Calculated results with some random noise added

According to approximate DFT-HSE06, a complex of a Hf-on-In substitution and a Zn-on-Ga antisite in InGaZnO4 (space group P2/m) (ordered alloy structure) has a binding energy (Hf_{In}^• + Zn_{Ga}′ → (Hf_{In}–Zn_{Ga})^×, energy cost of separating the pair) of 0.09 eV.
According to approximate DFT-HSE06, a complex of a Si-on-Al substitution and interstitial H in AlAs has a binding energy (Si_{Al}^• + H_{i}′ → (Si_{Al}–H_{i})^×, energy cost of separating the pair) of 0.97 eV.
According to approximate DFT-HSE06, a complex of a Hf-on-Al substitution and a missing O atom in theta-Al2O3 (space group C2/m) (remark: Hf_Al–v_O(+3) has rearranged away from the named sites) has a binding energy (Hf_{Al}^• + V_{O}^•• → (Hf_{Al}–V_{O})^•••, energy cost of separating the pair) of -0.64 eV.
At the approximate DFT-HSE06 level, a complex of an Al-on-Si substitution and an Al-on-Si substitution in 3C-SiC (remark: Al_Si(0) may not be converged) shows a binding energy (Al_{Si}′ + Al_{Si}^× → (Al_{Si}–Al_{Si})′, energy cost of separating the pair) of -0.15 eV.
At the approximate DFT-HSE06 level, W on Hf's site next to a vacancy of Zr in HfZrO4 (space group Pc) (an ordered alloy) (remark: v_Zr can rearrange into a lower defect; a level of W_Hf–v_Zr may be missing) shows a binding energy (W_{Hf}^• + V_{Zr}′′′′ → (W_{Hf}–V_{Zr})′′′, energy cost of separating the pair) of 1.32 eV.
According to approximate DFT-HSE06, Ca on Hf's site next to W on Hf's site in monoclinic HfO2 (space group P21/c) (remark: the host may rearrange around Ca_Hf–W_Hf(+2); the host may rearrange around Ca_Hf(0)) has a binding energy (Ca_{Hf}^× + W_{Hf}^•• → (Ca_{Hf}–W_{Hf})^••, energy cost of separating the pair) of 0.36 eV.
At the approximate DFT-HSE06 level, a complex of a Mg-on-Al substitution and a N-on-O substitution in rhombohedral LaAlO3 (space group R-3c) shows a binding energy (Mg_{Al}′ + N_{O}^× → (Mg_{Al}–N_{O})′, energy cost of separating the pair) of -0.29 eV.
According to approximate DFT-HSE06, a complex of a Na-on-Mg substitution and a missing Mg atom in MgO has a binding energy (Na_{Mg}′ + V_{Mg}^× → (Na_{Mg}–V_{Mg})′, energy cost of separating the pair) of 0.04 eV.
According to approximate DFT-HSE06, a complex of a N-on-O substitution and a N-on-O substitution in cubic Y2O3 (remark: N_O–N_O(+4) may not be converged; the host may rearrange around N_O–N_O(+4)) has a binding energy (N_{O}^•• + N_{O}^•• → (N_{O}–N_{O})^••••, energy cost of separating the pair) of 3.09 eV.
According to approximate DFT-HSE06, a complex of an Y-on-Zr substitution and an Y-on-Zr substitution in monoclinic ZrO2 (space group P21/c) has a binding energy (Y_{Zr}′ + Y_{Zr}′ → (Y_{Zr}–Y_{Zr})′′, energy cost of separating the pair) of -0.34 eV.
At the approximate DFT-HSE06 level, Ga on As's site next to interstitial Li in zinc-blende GaAs (space group F-43m) shows a binding energy (Ga_{As}′′ + Li_{i}^• → (Ga_{As}–Li_{i})′, energy cost of separating the pair) of 1.15 eV.
According to approximate DFT-HSE06, a complex of an In-on-Ga substitution and a missing N atom in GaN has a binding energy (In_{Ga}^× + V_{N}^• → (In_{Ga}–V_{N})^•, energy cost of separating the pair) of 0.48 eV.
At the approximate DFT-HSE06 level, a complex of a Si-on-Sc substitution and a Si-on-Sc substitution in cubic Sc2O3 (space group Ia-3) shows a binding energy (Si_{Sc}^• + Si_{Sc}^• + h⁺ → (Si_{Sc}–Si_{Sc})^•••, energy cost of separating the pair) of 0.75 eV.
At the approximate DFT-HSE06 level, a complex of a Cl-on-O substitution and a missing O atom in Cu2O (space group Pn-3m) shows a binding energy (Cl_{O}^× + V_{O}^× → (Cl_{O}–V_{O})^×, energy cost of separating the pair) of 0.54 eV.
According to approximate DFT-HSE06, S on Ge's site next to Sb on Ge's site in diamond-cubic Ge (space group Fd-3m) has a binding energy (E_F at the VBM, energy cost of separating the pair) of 0.34 eV.
According to approximate DFT-HSE06, a complex of a substitutional Sn atom and interstitial Li in Si has a binding energy (neutral defects, energy cost of separating the pair) of -0.18 eV.